At the ML-r²SCAN level, Hf2BiSn [P21/m] shows a R(550 nm) of 49 %.
According to ML-r2SCAN with HSE06 band edges, a substitutional Al impurity at the Zn site in ordered ZnSn$_{0.5}$Si$_{0.5}$As$_2$ [I$\bar{4}$, no. 82] (at the chemical potential limit most favorable to the defect) (remark: further charges may be stable) has a formation energy E$_f$ of the defect with charge 0 for a Fermi level at the top of the valence band of 1.0 eV.
According to ML-r2SCAN+rVV10, Ge-Te-O glass (cation ratio Ge:Te = 72:28) (remark: a learned potential made the glass) has a mean cation coordination number of 4.1.
According to ML-r²SCAN, a neutral vacant Sb site in Bi$_2$Sb$_3$Ga [R$\bar{3}$m, no. 166] (Sb-rich) has an unrelaxed defect formation energy of 1.3 eV.
According to ML-DD-r2SCANH with spin-orbit coupling, Li$_{14}$Si$_3$Ag$_4$As$_6$P$_4$ [Cc, no. 9] has an energy by which the lowest direct gap exceeds the band gap with the DD-r2SCANH functional of 0.04 eV.
According to ML-r²SCAN, La$_2$SrO$_4$ [Fd$\bar{3}$m, no. 227] (T/K = 300) has a phonon thermal diffusivity D$_{ph}$ of 4 mm²/s.
At the ML-r2SCAN+rVV10 level, rutile RuO$_2$(100) on top of cubic RuAl(111) shows a contact potential of 1.3 eV.
At the ML-r²SCAN level, AlSc4Zn5 [P4/mmm] shows an elastic constant C$_{66}$ of 84 GPa.
According to ML-HSE06, ordered Sr$_{1.5}$Ba$_{1.5}$Pb$_4$S$_7$ [Pm, no. 6] has a predicted minimum direct band gap of 1.8 eV.
At the ML-r2SCAN+rVV10 and r2SCAN level, Sn$_3$AlCs$_3$GeAs$_4$ [Aea2, no. 41] shows a maximum longitudinal g coefficient of 26 mV m/N.
According to ML-r2SCAN with spin–orbit coupling, C$_{20}$H$_{15}$OPSe$_2$ [P$\bar{1}$, no. 2] has a valence-band spin-splitting constant of 0.000 eV Å.
According to ML-r²SCAN, TlAsP$_2$O$_8$ [Cm, no. 8] has an electron effective mass m$_n$* (density of states) of 1.2 m₀.
At the ML-r²SCAN level, Ca4FeC22 [P6/mmm] shows a plasma frequency along the direction where it is highest of 4.7 eV.
At the ML-r2SCAN+rVV10 shifted to the HSE06 gap level, C$_5$H$_5$N$_5$Mg [Imm2, no. 44] shows a η$_{max}$ of an ideal 0.5 μm thick solar cell (direct transitions only) of 0 %.
At the ML-r2SCAN+rVV10 level, C$_{12}$H$_{10}$CdN$_2$O$_8$ [Pm, no. 6] shows a crystal binding energy relative to isolated atoms of 5.1 eV per atom.
According to ML-r2SCAN+rVV10 with HSE06 band edges, 4H SiC(10$\bar{1}$0) contacted by trigonal TiSe$_2$(0001) (remark: this method failed a lab check) has a φ$_{Bp}$ of 1.4 eV.
At the ML-r²SCAN level, LaPS4 [I41/acd] shows a F$_{vib}$ including zero-point energy at 50 K of 45 meV atom⁻¹.
According to ML-r2SCAN+U, GaFeY$_2$O$_6$ [Cm, no. 8] has a maximum local spin magnetic moment μ$_{spin}$ within a sphere of 3.9 Bohr magnetons.
At the ML-r2SCAN+rVV10 shifted to the HSE06 gap level, V$_2$Rb$_7$Cs$_5$Ge$_3$Te$_{14}$S$_3$ [I4/m, no. 87] shows a Δn at 589 nm of 0.4.
According to ML-r²SCAN, Al$_7$Pt$_5$La [Imm2, no. 44] has an elastic constant C$_{33}$ of 277 GPa.
At the ML-r2SCAN+U+rVV10 level, NaMnInFeBr6 [Pnma] shows a transverse wave speed c$_T$ of 1.5 km s⁻¹.
At the ML-r²SCAN level, Zn$_2$ScHf [P4/mmm, no. 123] (remark: probably metallic, and in good metals electrons carry most of the heat) shows a minimal lattice thermal conductivity (k$_{min}$) of 0.77 W/m-K.
At the ML-r²SCAN level, Pt$_{14}$Ni$_2$CrHf$_3$ [P$\bar{4}$2m, no. 111] shows an elastic constant C$_{12}$ of 191 GPa.
According to ML-r²SCAN, CuMgGeTe4 [Imma] has a resistivity–mean free path product along the worst axis of 38 ×10⁻¹⁶ Ω m².